Estimates only: a machine-learned model predicted what each named method would give, and no value below is a calculation or measurement. Some random noise has been added.

At the surrogate HSE06 level, the neutral binding energy (referenced to the two isolated neutral defects, positive if pairing is favoured) for the nearest-neighbour configuration of a single Hf atom replacing Ge and interstitial Nb in quartz-type GeO2 is 0.0 eV.
We consider an empty W lattice site as a nearest neighbour of one Sr atom in place of a host W atom in WSe2 (P63/mmc), for which the surrogate HSE06 pairing energy (isolated neutral defects minus neutral pair, positive if bound) is 1.2 eV.
If surrogate HSE06 is used for the 1NN complex of Ti at a site normally held by Cd with Cr at a site normally held by Cd in zinc-blende CdTe, the resulting defect binding energy (pair and separate parts all uncharged, positive means bound) is 0.75 eV.
Surrogate HSE06 | the 1NN complex of the Hf_Mo substitutional defect with the Co interstitial in bulk 2H-MoS2 | complex binding energy (sum of the two neutral formation energies minus that of the neutral pair) | about 1.10 eV
For a system consisting of a complex of the P_Se substitutional defect and the Zr interstitial at nearest-neighbour separation in bulk 2H-WSe2, the surrogate HSE06 association energy (energy released on pairing, with all species neutral) is about 2.80 eV.
Next is a defect pair in rutile TiO2 with Si substituting for O next to the Al-on-Ti substitution (remark: all defects neutral), where surrogate HSE06 puts the defect-defect binding energy at 1.0 eV.
Note on the nearest-neighbour pair of one Cu atom in an interstitial position and interstitial N in litharge-type SnO: pair dissociation energy (energy needed to split the neutral pair into isolated neutral defects) with surrogate HSE06 is about 1.36 eV.
We report the surrogate HSE06 pair binding energy for Pt substituting for B and a vacancy on the As sublattice on neighbouring sites in BAs (remark: all defects neutral) as about 4.7 eV.
Result for one Co atom in place of a host Si atom as a nearest neighbour of interstitial Sc in hafnon, HfSiO4, surrogate HSE06 level, neutral complex binding energy: 7.9 eV.
Our surrogate HSE06 estimate of the binding energy (neutral pair relative to its separate neutral parts, positive if bound) for the nearest-neighbour configuration of the Cu_i defect and a single Ni interstitial in zinc-blende CdTe is 0.83 eV.
This section concerns tetragonal SrTiO3 with Be at a site normally held by Ti sitting right next to La on the Ti sublattice, whose binding energy (drop in energy from two distant neutral defects to one neutral pair) in surrogate HSE06 is -0.17 eV.
Note on a pair of adjacent defects in zinc-blende InP comprising the B-on-In substitution and the Si_P substitutional defect: defect-pair binding energy (all species neutral, positive for attraction) with surrogate HSE06 is about 0.6 eV.
The surrogate HSE06 functional places the pair binding energy for the P_Se substitutional defect directly beside P on the W sublattice in monolayer WSe2 (remark: all defects neutral) at about 0.88 eV.
Surrogate HSE06 pair binding energy (energy of the isolated neutral defects minus that of the neutral pair) for the 1NN complex of the Na_i defect with the Se-on-O substitution in Si2N2O: about -0.21 eV.
The surrogate HSE06 value of the pair dissociation energy (energy needed to split the neutral pair into isolated neutral defects) for one Mn atom adsorbed on the sheet in the first coordination shell of an adsorbed Pd atom in monolayer WSe2 is about 2.1 eV.
Going by surrogate HSE06, the association energy (energy released on pairing, with all species neutral) for the nearest-neighbour pair of one Nb atom in place of a host Mo atom and Ru occupying one Mo site in monolayer MoS2 should be 1.1 eV.
